Surrogate-model predictions

wurtzite GaN, O on N's site next to Zr on Ga's site | estimated HSE06 | binding energy for O_N(+1) + Zr_Ga(+1) → O_N–Zr_Ga(+2): -0.49 eV
polar orthorhombic HfO2, single Cu atom replacing Hf as a nearest neighbour of Zr on the Hf sublattice | ML-HSE06 | binding energy (Fermi level at the conduction band's bottom): -0.25 eV